These notes report only estimates from a machine-learned model of what the named methods would give, not calculations or measurements. Some random noise has been added.

The ML-predicted r²SCAN+rVV10 data give the relaxed separation work for indium (101)/C49-structured zirconium disilicide (001) with 12.8 atoms/nm² of H between film and substrate (remark: this method has passed no lab check, and failed one on pairs that react) as about 0.6 J/m².
The ML-predicted HSE06 pair binding energy for neutral defects (positive if bound) for the Pd–Fe complex (Pd_{Si}–Fe_{Si}) in zinc-blende Si₀.₅Ge₀.₅ (alloy in an ordered configuration) is 0.59 eV.
In the ML-predicted r²SCAN description of an interstitial Cr atom in the interfacial region of dinickel silicide/SiGe (100) (remark: an idealized interface), the interface segregation energy (referenced to the dopant inside the semiconductor, negative if the best interface site attracts it) is -2.1 eV.
In this work, the interfacial work of separation (both surfaces relaxed, impurity retained by the one that binds it more strongly) for an interface holding B at an areal density of 3.6 nm^-2 between tin (100) and rock salt-structured niobium carbide (001) (remark: this method has passed no lab check, and failed one on pairs that react) at the ML-predicted r²SCAN+rVV10 level is 1.5 J/m².
According to ML-predicted HSE06, the E_bind for neutral defects (energy released on pairing) for the complex formed by a strontium substitutional and hafnium in an interstitial position (Sr_Si–Hf_i) in diamond cubic elemental silicon (Fd-3m) equals 2.82 eV.
Q: What is the ML-predicted HSE06 binding energy of the complex (neutral pair from neutral constituents, > 0 is attractive) for Cd on Ge's site next to interstitial Cr in diamond-cubic Ge (Fd-3m)? A: 1.9 eV.
We consider Nb at an interstitial site added to a vacancy decorated with three Sn on adjacent substitutional sites in diamond-cubic Ge (Fd-3m), for which the ML-predicted HSE06 interstitial trapping energy (energy before capture minus energy after, neutral charge states throughout) is about 2.2 eV.
The predicted segregation energy per dopant atom for substitutional As on the Ge site at the buried interface of Lu3Si5-covered germanium (110) (remark: an idealized interface), using ML-predicted r²SCAN, is about -1.71 eV.
Note that the ML-predicted HSE06 binding energy Eb (positive = bound) for neutral defects for Zr on Ge's site next to interstitial Na in diamond-cubic Ge (Fd-3m) is about 0.8 eV.
The incremental binding energy (separate cluster and interstitial minus the combined complex, all neutral) for the complex formed when an extra Li atom between lattice sites joins a vacant site bordered by three Bi in substitutional positions in diamond cubic Si (Fd-3m), according to ML-predicted HSE06, is 0.81 eV.
